# ML estimates for real and hypothetical materials

According to ML-r2SCAN+rVV10, amorphous HfO₂-La₂O₃-TiO₂ (molar ratio 73.4:18.3:8.3) (remark: a learned potential made the glass) has a Young's modulus of 117 GPa.
At the ML-r2SCAN+rVV10 level, amorphous Ge₀.₆₈Ca₀.₃₂O₀.₈₉N₀.₅₂ (remark: a learned potential made the glass) shows a Young's modulus of 87 GPa.
At the ML-r2SCAN+rVV10 level, amorphous Al₂O₃-SiO₂-K₂O-B₂O₃ (molar ratio 56.6:23:10.6:9.7) (remark: a learned potential made the glass) shows a Young's modulus of 86 GPa.
At the ML-r2SCAN+rVV10 level, amorphous Ti52Al48 oxide (remark: a learned potential made the glass) shows a Young's modulus of 143 GPa.
According to ML-r2SCAN+rVV10, amorphous P₂O₅-SiO₂-GeO₂ (molar ratio 34.2:34.9:30.9) (remark: a learned potential made the glass) has a Young's modulus of 56 GPa.
At the ML-r2SCAN+rVV10 level, amorphous SiO₂-Ta₂O₅-TiO₂ (molar ratio 87.5:4.2:8.3) (remark: a learned potential made the glass) shows a Young's modulus of 65 GPa.
According to ML-r2SCAN+rVV10, amorphous Hf64Al36 oxynitride with 30% N (remark: a learned potential made the glass) has a Young's modulus of 165 GPa.
According to ML-r2SCAN+rVV10, amorphous Hf64H26N10 at 2.137 g/cm³ (remark: a learned potential made the glass) has a Young's modulus of 125 GPa.
According to ML-r2SCAN+rVV10, amorphous S₆₃Zn₃₀Ag₇ (remark: a learned potential made the glass) has a Young's modulus of 36.8 GPa.
At the ML-r2SCAN+rVV10 level, a-Si-Sr-O-N (cation ratio Si:Sr = 84:16, N/(N+O) = 0.78) (remark: a learned potential made the glass) shows a Young's modulus of 163 GPa.
At the ML-DFT-r2SCAN level, amorphous P₄₇Co₃₃B₁₄Ta₆ (remark: a learned potential made the glass; the modulus is about 15% above a fully relaxed glass's) shows a Young's modulus of 141 GPa.
According to ML-DFT-r2SCAN, amorphous Mo76Ta24 (remark: a learned potential made the glass; the modulus is about 15% above a fully relaxed glass's) has a Young's modulus of 161 GPa.